Estimates from a network trained on simulations for known or invented materials:

Q: What does ML-r²SCAN give for Ta2MoGa [P4/mmm]?
A: The interband ε2 (0.5 eV) is 30.9.

Q: What does ML-r²SCAN give for Co2 Ga1 Pt2 [C2/m]?
A: The interband ε2 (0.5 eV) is 64.